Predictions of a model fitted to DFT.

Ni89N11 glass (at.%) / ML-DFT-r2SCAN (remark: a learned potential made the glass; the modulus is about 15% above a fully relaxed glass's) / Young's modulus: 122 GPa
(Bi2O3)0.29(TiO2)0.581(WO3)0.129 glass / ML-r²SCAN+rVV10 (remark: a learned potential made the glass) / Young's modulus: 71 GPa
(SiO2)0.621(Al2O3)0.297(P2O5)0.083 glass / ML-r²SCAN+rVV10 (remark: a learned potential made the glass) / Young's modulus: 79 GPa
amorphous Hf93La4Al3 oxide / ML-r²SCAN+rVV10 (remark: a learned potential made the glass) / Young's modulus: 147 GPa
glassy Fe83Hf11B6 (at.%) / ML-DFT-r2SCAN (remark: a learned potential made the glass; the modulus is about 15% above a fully relaxed glass's) / Young's modulus: 138 GPa
amorphous Si67Ni33 oxynitride with 16% N / ML-r²SCAN+rVV10 (remark: a learned potential made the glass) / Young's modulus: 91 GPa
Al68Ta23N9 glass (at.%, ρ = 2.812 g/cm³) / ML-r²SCAN+rVV10 (remark: a learned potential made the glass) / Young's modulus: 178 GPa
(Y2O3)0.341(HfO2)0.485(Al2O3)0.174 glass / ML-r²SCAN+rVV10 (remark: a learned potential made the glass) / Young's modulus: 130 GPa
As6Sb45Se49 glass (at.%) / ML-r²SCAN+rVV10 (remark: a learned potential made the glass) / Young's modulus: 21.0 GPa
Zr60P9N31 glass (at.%) / ML-DFT-r2SCAN (remark: a learned potential made the glass; the modulus is about 15% above a fully relaxed glass's) / Young's modulus: 163 GPa
Si84H11N5 glass (ρ = 2.195 g/cm³) / ML-r²SCAN+rVV10 (remark: a learned potential made the glass) / Young's modulus: 101 GPa
amorphous Sn61In21Ga18 oxide / ML-r²SCAN+rVV10 (remark: a learned potential made the glass) / Young's modulus: 125 GPa
(Al2O3)0.481(MgO)0.519 glass / ML-r²SCAN+rVV10 (remark: a learned potential made the glass) / Young's modulus: 139 GPa
C10Si90 glass (ρ = 2.395 g/cm³) / ML-r²SCAN+rVV10 (remark: a learned potential made the glass) / Young's modulus: 129 GPa
(SiO2)0.461(K2O)0.176(CaO)0.327(B2O3)0.036 glass / ML-r²SCAN+rVV10 (remark: a learned potential made the glass) / Young's modulus: 46.7 GPa
amorphous Sn54In28Ge18 oxide / ML-r²SCAN+rVV10 (remark: a learned potential made the glass) / Young's modulus: 113 GPa
(Al2O3)0.439(SiO2)0.388(HfO2)0.173 glass / ML-r²SCAN+rVV10 (remark: a learned potential made the glass) / Young's modulus: 124 GPa
(SnO2)0.615(In2O3)0.282(WO3)0.103 glass / ML-r²SCAN+rVV10 (remark: a learned potential made the glass) / Young's modulus: 111 GPa
Hf0.95Zr0.05O0.86N0.76 glass / ML-r²SCAN+rVV10 (remark: a learned potential made the glass) / Young's modulus: 166 GPa
glassy Co73Ga16B11 (at.%) / ML-DFT-r2SCAN (remark: a learned potential made the glass; the modulus is about 15% above a fully relaxed glass's) / Young's modulus: 144 GPa
(Nb2O5)0.961(SiO2)0.039 glass / ML-r²SCAN+rVV10 (remark: a learned potential made the glass) / Young's modulus: 63 GPa
amorphous In71Y8Te21 / ML-r²SCAN+rVV10 (remark: a learned potential made the glass) / Young's modulus: 38.7 GPa
amorphous Sb35As11Se54 / ML-r²SCAN+rVV10 (remark: a learned potential made the glass) / Young's modulus: 19.2 GPa
amorphous Si71Sr22Al7 oxide / ML-r²SCAN+rVV10 (remark: a learned potential made the glass) / Young's modulus: 64 GPa